Surrogate-model predictions

zincite (ZnO), cadmium-fluorine pair (Cd_Zn–F_i) by ML-estimated HSE06 hybrid DFT (remark: shallow levels aren't counted) → (0/1-) charge transition level above the VBM 0.78 eV
tetragonal ordered In0.5Ga0.5As (#115), interstitial tungsten (W_i) diffusion, ordered zinc-blende, singly positive by ML-estimated r2SCAN meta-GGA → migration barrier 0.79 eV
Y2O3 (Ia-3), Pd migration by the interstitial mechanism, bixbyite, charge +1 by ML-estimated r2SCAN meta-GGA → migration barrier 0.82 eV
cubic In2O3 (#206), interstitial molybdenum (Mo_i) diffusion, bixbyite, net charge +6 by estimated r2SCAN meta-GGA → migration barrier 1.75 eV
cubic ZnS (#216), diffusion of the Nb_Zn-V_Zn complex, zinc-blende, singly positive by surrogate r2SCAN meta-GGA → migration barrier 1.71 eV
m-HfO2, barium-lanthanum pair (Ba_Hf–La_Hf) by estimated HSE06 hybrid DFT (remark: shallow levels aren't counted) → (0/1-) charge transition level above the VBM 0.93 eV
tetragonal HfSiO4 (#141), phosphorus-antimony pair (P_O–Sb_Hf) by ML-estimated HSE06 hybrid DFT (remark: shallow levels aren't counted) → (6+/4+) charge transition level above the VBM 1.18 eV
diamond cubic Si (#227), lithium-lithium pair (Li_i–Li_i) by ML-estimated HSE06 hybrid DFT → complex binding energy for Li_i[1+] + Li_i[1+] → (Li_i-Li_i)[2+] (energy cost of separating the pair) -0.39 eV
HfZrO4 (Pc), O on Hf's site next to Zr on O's site, an ordered alloy by ML-predicted HSE06 hybrid DFT (remark: shallow levels aren't counted) → (4+/2+) charge transition level above the VBM 2.64 eV
monoclinic Al2O3 (#12), interstitial tungsten (W_i) diffusion, θ-phase, net charge 0 by ML-estimated r2SCAN meta-GGA → migration barrier 0.81 eV
2H-WSe2 (P63/mmc), Hf on W's site next to interstitial Cr by ML-predicted HSE06 hybrid DFT → complex binding energy for Hf_W[2-] + Cr_i[2+] → (Hf_W-Cr_i)[0] (energy cost of separating the pair) 1.92 eV
β-Ga2O3 (#12), carbon-selenium pair (C_O–Se_O) by ML-predicted HSE06 hybrid DFT → complex binding energy for neutral pair from neutral constituents (energy cost of separating the pair) 0.83 eV
zinc-blende AlAs, silver-zinc pair (Ag_Al–Zn_Al) by ML-estimated HSE06 hybrid DFT → complex binding energy for neutral pair from neutral constituents (energy cost of separating the pair) 0.49 eV
CdTe (F-43m), Ge migration by the interstitial mechanism, zinc-blende, charge 0 by surrogate r2SCAN meta-GGA → migration barrier 0.6 eV
molybdenite (MoS2) (#194), germanium-vacancy pair (Ge_Mo–V_S) by ML-estimated HSE06 hybrid DFT → complex binding energy for Ge_Mo[2-] + V_S[0] → (Ge_Mo-V_S)[2-] (energy cost of separating the pair) 0.71 eV
wurtzite GaN (P63mc), Ca on Ga's site next to interstitial N by ML-HSE06 hybrid DFT → complex binding energy for Fermi energy at the conduction band edge (energy cost of separating the pair) -0.18 eV
zinc-blende InP, silicon-carbon pair (Si_P–C_i) by ML-estimated HSE06 hybrid DFT (remark: shallow levels aren't counted) → (1+/1-) charge transition level above the VBM 1.08 eV
rhombohedral LaAlO3 (R-3c), Ti on La's site next to interstitial H by surrogate HSE06 hybrid DFT → complex binding energy for Fermi energy at mid-gap (energy cost of separating the pair) 0.6 eV
tetragonal ZrO2 (#137), interstitial carbon (C_i) diffusion, tetragonal, net charge 0 by ML-estimated HSE06 hybrid DFT → migration barrier 1.92 eV
cubic MgO (#225), boron-beryllium pair (B_Mg–Be_Mg) by ML-estimated HSE06 hybrid DFT (remark: shallow levels aren't counted) → (1+/0) charge transition level above the VBM 5.18 eV
cubic GaAs (#216), interstitial tantalum (Ta_i) diffusion, zinc-blende, doubly positive by ML-predicted r2SCAN meta-GGA → migration barrier 1.84 eV
cubic ZnTe (#216), carbon-silicon pair (C_Zn–Si_Zn) by ML-HSE06 hybrid DFT (remark: shallow levels aren't counted) → (4+/2+) charge transition level above the VBM 0.14 eV
alpha-quartz SiO2 (#154), vacancy-hydrogen pair (V_O–H_i) by ML-estimated HSE06 hybrid DFT (remark: shallow levels aren't counted) → (0/1-) charge transition level above the VBM 5.58 eV
hexagonal La2O3 (#164), iron-nickel pair (Fe_La–Ni_i) by ML-predicted HSE06 hybrid DFT → complex binding energy for Fe_La[1-] + Ni_i[1+] → (Fe_La-Ni_i)[0] (energy cost of separating the pair) 1.07 eV
tetragonal GeO2, germanium-site arsenic neighboring a vanadium interstitial by estimated HSE06 hybrid DFT → complex binding energy for neutral pair from neutral constituents (energy cost of separating the pair) 1.44 eV
h-BN (P63/mmc), S on N's site next to interstitial Cl by surrogate HSE06 hybrid DFT (remark: shallow levels aren't counted) → (2+/1+) charge transition level above the VBM 1.93 eV
4H-SiC (P63mc), Ti on Si's site next to Ti on Si's site by estimated HSE06 hybrid DFT → complex binding energy for Ti_Si[0] + Ti_Si[0] → (Ti_Si-Ti_Si)[0] (energy cost of separating the pair) 0.11 eV
wurtzite BeO (P63mc), C on O's site next to F on O's site by ML-HSE06 hybrid DFT (remark: shallow levels aren't counted) → (5+/4+) charge transition level below the CBM 9.22 eV
β-Si3N4 (P63/m), In on Si's site next to Sn on Si's site by estimated HSE06 hybrid DFT → complex binding energy for In_Si[1-] + Sn_Si[2-] → (In_Si-Sn_Si)[3-] (energy cost of separating the pair) -0.81 eV
cubic BAs (F-43m), Sn on B's site next to Sr on B's site by ML-predicted HSE06 hybrid DFT → complex binding energy for neutral pair from neutral constituents (energy cost of separating the pair) 1.34 eV
InGaZnO4 (P2/m), I on O's site next to Na on In's site, an ordered alloy by ML-estimated HSE06 hybrid DFT → complex binding energy for I_O[1+] + Na_In[1-] → (I_O-Na_In)[0] (energy cost of separating the pair) 1.76 eV
zinc-blende Si0.5Ge0.5, antimony-germanium pair (Sb_Si–Ge_i), compositionally ordered alloy by ML-estimated HSE06 hybrid DFT → complex binding energy for Fermi energy at the conduction band edge (energy cost of separating the pair) 0.12 eV